Estimated by a model fitted to DFT

Formula	Method	Remark	Work of separation [J m-2]
PdAs$_{2}$ (111) [Pa$\bar{3}$] on top of WS$_{2}$ (0001) [P6$_{3}$/mmc]	ML-estimated r2SCAN+rVV10	this method failed a lab check: work of separation	0.72
Pt$_{3}$Ge (211) [I4/mcm] on top of VTc (110) [Pm$\bar{3}$m]	ML-estimated r2SCAN+rVV10	-	4.58
Imma BaAg2(112) on I41/amd Sn(100)	ML-estimated r2SCAN+rVV10	-	1.31
Ac (111) [Fm$\bar{3}$m] on top of Rb$_{2}$PbCl$_{6}$ (111) [Fm$\bar{3}$m]	ML-estimated r2SCAN+rVV10	this method failed a lab check: work of separation	2.86
Os (0001)/N-terminated Ta$_{2}$N (11$\bar{2}$1) (ε-Fe2N structure) interface	ML-estimated r2SCAN+rVV10	this method has passed no lab check, and failed one on pairs that react	3.6
Ir (001)/YAlO$_{3}$ (010) (orthorhombic perovskite structure) interface	ML-estimated r2SCAN+rVV10	this method failed a lab check: a work of adhesion's change between two substrates	2.35
CdZnTe$_{2}$ (112) [P$\bar{4}$m2] [zincblende (110)] on top of Cs$_{2}$GeF$_{6}$ (110) [Fm$\bar{3}$m]	ML-estimated r2SCAN+rVV10	-	0.28
Pm-3m HoHg(110) on Fm-3m Al(111)	ML-estimated r2SCAN+rVV10	-	1.98
BaO (100) [Fm$\bar{3}$m] on top of Be$_{2}$C (111) [Fm$\bar{3}$m]	ML-estimated r2SCAN+rVV10	-	1
Ca$_{3}$GeO (110) [Imma] on top of ScAl$_{3}$C$_{3}$ (0001) [P6$_{3}$/mmc]	ML-estimated r2SCAN+rVV10	-	2.01
NbSe$_{2}$ (0001) [P6$_{3}$/mmc] on top of TaIr$_{3}$ (111) [Pm$\bar{3}$m]	ML-estimated r2SCAN+rVV10	-	1.88
Bi (0001) [R$\bar{3}$m] on top of Pd$_{4}$Se (100) [P$\bar{4}$2$_{1}$c]	ML-estimated r2SCAN+rVV10	-	1.92